Zn0.0625Cd0.9375S0.0625Te0.9375/In0.8125Al0.1875Sb on MgS0.25Te0.75(001) / ML-HSE06 + spin-orbit coupling (remark: this method failed a lab check) / electron barrier from the first layer into the second -0.01 eV
Mg16Ti4AlGa7Te4O48 (P1, No. 1) / ML-DD-r²SCANH with spin-orbit coupling / estimated band gap 5.64 eV
Ti6Al4C7 (P-6m2), (0001) surface / ML-r2SCAN / adsorption energy of H by r2SCAN -0.57 eV
strontium zinc oxide (Sr2ZnO3) (P-3m1, No. 164), Si interstitial, in the growth limit that most favours this defect / ML-r²SCAN with HSE06 band edges (remark: further charges may be stable) / formation energy with Fermi level in mid gap 1.96 eV
CoZn13/4H-SiC(0001) contact / ML-r²SCAN with HSE06 band edges (remark: this method failed a lab check) / electron barrier 1.42 eV
ordered GaI0.25Cl0.75 (Cmm2, No. 35) / ML-r²SCAN+rVV10 / hole mass 0.45 m_e
amorphous Zr16.3Hf11.7Nb4.6O67.4 / ML-r²SCAN with HSE06's shift (remark: a learned potential made the glass; this method failed a lab check) / estimated Tauc gap 4.50 eV
KP4O6I (P6/mmm, No. 191) / ML-HSE06 / electronic permittivity 3.32
a-SiO2/a-HfO2 interface with Ge–Ra oxide interlayer (cation ratio 50:50) / ML-r2SCAN (remark: a learned potential made the glass; this method failed a lab check; the HfO2 is largely crystalline) / threshold shift -0.783 V
amorphous arsenic-antimony-selenium (13 at.% As, 14 at.% Sb and 73 at.% Se) / ML-r²SCAN+D3 (remark: a learned potential made the glass) / estimated gap without tail states 1.28 eV
In0.25Ga0.75As0.125Sb0.875/InAs0.875Sb0.125 heterojunction, strained to InAs (110) / ML-HSE06 + spin-orbit coupling (remark: this method failed a lab check) / electron barrier from the first layer into the second -0.68 eV
(11-20) KYMgSeS2 surface (R3m, No. 160), from the bulk band edges / ML-HSE06 / ionization energy 5.53 eV
KAu2F7 (C2/c), Te on F's site / ML-HSE06 (remark: further charges may be stable) / transition level above valence band (+1/0) 2.09 eV
NbW intermetallic (Cmmm, No. 65), diffusion of interstitial W, path: the easiest / ML-r²SCAN on a learned potential's paths / migration barrier 0.33 eV
Y2SiO5(10-1) (C2/c)/ZrO2(111) (Fm-3m), coincidence cell 2 / ML-r²SCAN+rVV10 with HSE06 band edges / valence offset (film less substrate) -0.45 eV
TaMo on amorphous HfO2 / ML-r2SCAN (remark: a learned potential made the glass; this method failed a lab check) / effective work function 3.80 eV
GaAs0.25Sb0.75/InAs0.125P0.875 heterojunction, strained to GaAs (001) / ML-HSE06 + spin-orbit coupling (remark: this method failed a lab check) / hole barrier from the first layer into the second 1.08 eV
amorphous strontium-silicon-sulfur (19 at.% Sr, 12 at.% Si and 69 at.% S) / ML-r²SCAN+rVV10 (remark: a learned potential made the glass) / formation energy -1.10 eV/atom
Gd3SbO7 (P-1, No. 2), neutral Sb monovacancy, in the antimony-rich limit / ML-r2SCAN / formation energy 10.81 eV
Ti3Pt/GaP(110) contact / ML-r²SCAN with HSE06 band edges (remark: this method failed a lab check) / electron barrier 1.06 eV
K0.5Na0.5TaO3/PbTiO3 on Ba0.5Ca0.5HfO3(001) / an ML model of a dielectric-dependent hybrid + spin-orbit coupling (remark: this method failed a lab check) / hole barrier from the first layer into the second -0.97 eV
samarium rhodium carbide (SmRh3C) (Pm-3m, No. 221) / ML-r2SCAN / phonon-limited resistivity at 300 K 23.9 μΩ cm
calcium strontium molybdenum oxide (Ca2SrMoO6) (P21/c, No. 14) / ML-r²SCAN+U (remark: without LO-TO splitting) / highest zone-center phonon frequency 775 cm-1
BaCaAl4CSe6 (F-43m, No. 216) / ML-r2SCAN / bulk modulus 59 GPa